Estimated by a model fitted to DFT

1. AlN, arsenic at the nitrogen position paired with manganese at the aluminum position: ML-predicted HSE06 (remark: shallow levels aren't counted) (+/0) thermodynamic transition level above the valence band edge 1.65 eV
2. ZrO2 in P42/nmc, Mo migration by the interstitial mechanism, tetragonal, charge +1: ML-estimated r²SCAN migration barrier 2.08 eV
3. AsGa, gallium vacancy defect paired with interstitial chlorine: ML-estimated HSE06 association energy (positive = bound) for (Vac_Ga–Cl_i)× formed from Vac_Ga′ + Cl_i• 1.8 eV
4. α-OSn in P4/nmm, magnesium at the tin position paired with interstitial hydrogen: ML-HSE06 association energy (positive = bound) for E_F at the CBM 0.87 eV
5. CuAu-type As2GaIn, interstitial hydrogen paired with interstitial lithium, ordered alloy phase: ML-estimated HSE06 association energy (positive = bound) for neutral defects 0.03 eV
6. OZn, scandium at the zinc position paired with interstitial hydrogen: ML-estimated HSE06 association energy (positive = bound) for (Sc_Zn–H_i)× formed from Sc_Zn• + H_i• + 2 e⁻ -0.38 eV
7. hexagonal La2O3 in P-3m1, Mg on La's site next to Zn on La's site: ML-HSE06 association energy (positive = bound) for (Mg_La–Zn_La)• formed from Mg_La× + Zn_La• 0.76 eV
8. hexagonal BN, magnesium at the boron position paired with zinc at the boron position: ML-HSE06 association energy (positive = bound) for neutral defects 1.33 eV
9. Si, carbon substitutional paired with a phosphorus substitutional: surrogate HSE06 association energy (positive = bound) for E_F at the CBM 0.17 eV
10. HfZrO4 in Pc, In on Hf's site next to a vacancy of Hf, an ordered alloy: ML-estimated HSE06 association energy (positive = bound) for (In_Hf–Vac_Hf)′′′′′ formed from In_Hf′ + Vac_Hf′′′′ -0.43 eV
11. zinc-blende GeSi in F-43m, interstitial oxygen paired with interstitial vanadium, ordered alloy phase: ML-HSE06 (remark: shallow levels aren't counted) (+/0) thermodynamic transition level above the valence band edge 0.95 eV
12. wurtzite GaN in P63mc, Cl on N's site next to interstitial H: ML-estimated HSE06 association energy (positive = bound) for (Cl_N–H_i)••• formed from Cl_N•• + H_i• -0.79 eV
13. monoclinic Ga2O3, zirconium at the gallium position paired with interstitial lithium: estimated HSE06 association energy (positive = bound) for (Zr_Ga–Li_i)•• formed from Zr_Ga• + Li_i• -0.39 eV
14. bixbyite In2O3 in Ia-3, carbon at the oxygen position paired with interstitial copper: estimated HSE06 association energy (positive = bound) for (C_O–Cu_i)• formed from C_O•• + Cu_i• + 2 e⁻ 1.01 eV
15. Cu2O in Pn-3m, interstitial chromium (Cr_i) diffusion, cuprite, charge state +3: estimated HSE06 migration barrier 0.78 eV
16. SZn in F-43m, interstitial palladium (Pd_i) diffusion, zinc-blende, charge state 0: surrogate HSE06 migration barrier 0.57 eV
17. AlAs, interstitial phosphorus (P_i) diffusion, charge state 0: ML-estimated r²SCAN migration barrier 0.96 eV
18. 4H-CSi, scandium at the carbon position paired with interstitial hydrogen: estimated HSE06 association energy (positive = bound) for E_F at the CBM 0.06 eV
19. ferroelectric orthorhombic HfO2, magnesium at the hafnium position paired with interstitial lithium: ML-predicted HSE06 association energy (positive = bound) for (Mg_Hf–Li_i)• formed from Mg_Hf× + Li_i• 0.7 eV
20. NiSi2 in Fm-3m, nickel-vacancy-assisted migration of nickel-site oxygen, fluorite-type: ML-estimated r²SCAN migration barrier 2.54 eV
21. C in Fd-3m, phosphorus substitutional paired with interstitial chlorine: estimated HSE06 association energy (positive = bound) for E_F at the CBM 1.58 eV
22. alpha-Al2O3, silicon at the oxygen position paired with zirconium at the aluminum position: ML-HSE06 (remark: shallow levels aren't counted) (2+/+) thermodynamic transition level above the valence band edge 2.67 eV
23. wurtzite BeO in P63mc, B on Be's site next to interstitial K: estimated HSE06 association energy (positive = bound) for (B_Be–K_i)′′ formed from B_Be′′′ + K_i• 3.76 eV
24. Si2N2O in Cmc21, Al on Si's site next to Be on Si's site: ML-estimated HSE06 association energy (positive = bound) for (Al_Si–Be_Si)• formed from Al_Si× + Be_Si• 0.94 eV
25. alpha-quartz O2Si, silicon vacancy defect paired with interstitial hydrogen: ML-predicted HSE06 association energy (positive = bound) for E_F at midgap 3.93 eV
26. AsB in F-43m, interstitial platinum (Pt_i) diffusion, zinc-blende, charge state 0: estimated HSE06 migration barrier 1.18 eV
27. rutile GeO2, beryllium at the germanium position paired with magnesium at the germanium position: surrogate HSE06 (remark: shallow levels aren't counted) (3-/4-) thermodynamic transition level above the valence band edge 2.63 eV
28. 2H-MoS2 in P63/mmc, chlorine at the sulfur position paired with interstitial carbon: surrogate HSE06 association energy (positive = bound) for (Cl_S–C_i)× formed from Cl_S× + C_i× 0.78 eV
29. bixbyite O3Y2, lutetium at the yttrium position paired with sodium at the yttrium position: ML-HSE06 association energy (positive = bound) for (Lu_Y–Na_Y)• formed from Lu_Y• + Na_Y× 0.55 eV
30. zinc-blende GaP in F-43m, Be on Ga's site next to a vacancy of Ga: ML-predicted HSE06 (remark: shallow levels aren't counted) (0/-) thermodynamic transition level above the valence band edge 0.69 eV
31. cubic Sc2O3 in Ia-3, interstitial Co next to interstitial Li: ML-predicted HSE06 (remark: shallow levels aren't counted) (4+/3+) thermodynamic transition level above the valence band edge 0.92 eV
32. anatase TiO2 in I41/amd, Ga on Ti's site next to Te on O's site: estimated HSE06 association energy (positive = bound) for neutral defects 1.8 eV